Machine-learning estimates, not calculations

* m-HfO2, complex formed by vanadium in an interstitial position and Be in an interstitial position: estimated HSE06 (remark: shallow levels aren't counted) donor level (+/0) above E_v 4.32 eV
* SiC, In_i in charge state +3, 3C: ML-estimated r2SCAN migration barrier 3.29 eV